Surrogate-model predictions

## P63/mmc Sm(0001) on Pbcn Mo2C(101)
ML-r²SCAN+rVV10 results
ideal work of separation: 3.8 J/m2

## Cmcm Fe3Al2Si4(010) on C2/c Cu6Sn5(100)
ML-r²SCAN+rVV10 results
ideal work of separation: 2.2 J/m2

## PbFCl-type LaSF (001) on top of ReO3-type UO$_{3}$ (100)
ML-r²SCAN+rVV10 results
ideal work of separation: 0.8 J/m2

## InSe (0001) (P$\bar{6}$m2) on top of trigonal MgAl$_{2}$C$_{2}$ (0001)
ML-r²SCAN+rVV10 results
ideal work of separation: 0.4 J/m2

## trigonal Ti$_{2}$O (01$\bar{1}$1) on top of monoclinic TaAs$_{2}$ (20$\bar{1}$)
ML-r²SCAN+rVV10 results
ideal work of separation: 3.1 J/m2

## I4122 CdAs2(100) on I4/mmm Ca4As2O(101)
ML-r²SCAN+rVV10 results
ideal work of separation: 1.4 J/m2

## TiAl (101) deposited on SrO (001)
ML-r²SCAN+rVV10 results
remark: this method failed a lab check: a work of adhesion's change between two substrates
ideal work of separation: 1.1 J/m2

## face-centered cubic Pt (110) on top of cubic ThN (100)
ML-r²SCAN+rVV10 results
ideal work of separation: 4 J/m2

## Pm-3n Mo3Ge(100) on P3121 GeO2(10-11)
ML-r²SCAN+rVV10 results
remark: this method failed a lab check: work of separation
ideal work of separation: 2.7 J/m2

## I4/mmm MoSi2(001) on Pm-3m SrHg(110)
ML-r²SCAN+rVV10 results
ideal work of separation: 2 J/m2

## cubic HoTe (100) on top of tetragonal CrO$_{2}$ (101)
ML-r²SCAN+rVV10 results
ideal work of separation: 2.6 J/m2

## orthorhombic Ru$_{5}$Si$_{3}$ (110) on top of rhombohedral perovskite LaCuO$_{3}$ (11$\bar{2}$0)
ML-r²SCAN+rVV10 results
ideal work of separation: 3.1 J/m2